# Predictions of a model fitted to DFT for possibly hypothetical materials

When the Te$_{2}$O$_{5}$(10-1)/AlP(110) heterointerface is calculated with ML-r²SCAN+rVV10 with HSE06 band edges, the E$_{v}$(Te$_{2}$O$_{5}$) - E$_{v}$(AlP) is -1.77 eV.

We ran ML-r²SCAN+rVV10 with HSE06 band edges on the CaWO$_{4}$(001)/Cu$_{2}$ZnSnS$_{4}$(001) heterointerface, lattice match 2 and found that its E$_{v}$(CaWO$_{4}$) - E$_{v}$(Cu$_{2}$ZnSnS$_{4}$) is -3.60 eV.

We ran ML-r²SCAN+rVV10 with HSE06 band edges on the SrSi$_{6}$N$_{8}$(100)/MoSe$_{2}$(0001) heterointerface and found that its E$_{v}$(SrSi$_{6}$N$_{8}$) - E$_{v}$(MoSe$_{2}$) is -1.75 eV.

We ran ML-r²SCAN+rVV10 with HSE06 band edges on Cmcm NaAlF4(010) on Fm-3m KCl(100), fit 3 and found that its E$_{v}$(NaAlF$_{4}$) - E$_{v}$(KCl) is -2.54 eV.

We ran ML-r²SCAN+rVV10 with HSE06 band edges on the SrMg$_{2}$Bi$_{2}$(0001)/RbHoS$_{2}$(0001) heterointerface (remark: 4f levels left out) and found that its E$_{v}$(SrMg$_{2}$Bi$_{2}$) - E$_{v}$(RbHoS$_{2}$) is -0.48 eV.

We ran ML-r²SCAN+rVV10 with HSE06 band edges on the KNdTe$_{2}$(10-14)/BaZrO$_{3}$(110) heterointerface, lattice match 2 (remark: 4f levels left out) and found that its E$_{v}$(KNdTe$_{2}$) - E$_{v}$(BaZrO$_{3}$) is 2.97 eV.

We ran ML-r²SCAN+rVV10 with HSE06 band edges on Pnma MoO3(100) on P42/mnm SnO2(110) and found that its E$_{v}$(MoO$_{3}$) - E$_{v}$(SnO$_{2}$) is -0.79 eV.

When the cubic SrZrO$_{3}$(110)/GdNbO$_{4}$(110) heterointerface is calculated with ML-r²SCAN+rVV10 with HSE06 band edges (remark: 4f levels left out), the E$_{v}$(SrZrO$_{3}$) - E$_{v}$(GdNbO$_{4}$) is 0.39 eV.

We ran ML-r²SCAN+rVV10 with HSE06 band edges on R3m InGaZnO4(11-20) on I4/mmm Bi2O2Te(101) and found that its E$_{v}$(InGaZnO$_{4}$) - E$_{v}$(Bi$_{2}$O$_{2}$Te) is -2.21 eV.

We ran ML-r²SCAN+rVV10 with HSE06 band edges on the hexagonal CuAlO$_{2}$(10-10)/rhombohedral Al$_{2}$O$_{3}$(0001) heterointerface and found that its E$_{v}$(CuAlO$_{2}$) - E$_{v}$(Al$_{2}$O$_{3}$) is 1.57 eV.

We ran ML-r²SCAN+rVV10 with HSE06 band edges on the Bi$_{4}$Ge$_{3}$O$_{12}$(110)/RbTmO$_{2}$(10-14) heterointerface, lattice match 2 (remark: 4f levels left out) and found that its E$_{v}$(Bi$_{4}$Ge$_{3}$O$_{12}$) - E$_{v}$(RbTmO$_{2}$) is -0.78 eV.

When the Sc$_{2}$O$_{2}$S(0001)/WSe$_{2}$(0001) heterointerface is calculated with ML-r²SCAN+rVV10 with HSE06 band edges, the E$_{v}$(Sc$_{2}$O$_{2}$S) - E$_{v}$(WSe$_{2}$) is -0.80 eV.

When the GaS(0001)/BaO(100) heterointerface is calculated with ML-r²SCAN+rVV10 with HSE06 band edges, the E$_{v}$(GaS) - E$_{v}$(BaO) is -1.23 eV.

We ran ML-r²SCAN+rVV10 with HSE06 band edges on the hexagonal CdS(11-20)/BeO(10-10) heterointerface and found that its E$_{v}$(CdS) - E$_{v}$(BeO) is 2.05 eV.

We ran ML-r²SCAN+rVV10 with HSE06 band edges on the SnTe(100)/RbI(110) heterointerface and found that its E$_{v}$(SnTe) - E$_{v}$(RbI) is 2.63 eV.

We ran ML-r²SCAN+rVV10 with HSE06 band edges on the BeF$_{2}$(10-10)/monoclinic Al$_{2}$O$_{3}$(100) heterointerface and found that its E$_{v}$(BeF$_{2}$) - E$_{v}$(Al$_{2}$O$_{3}$) is -3.50 eV.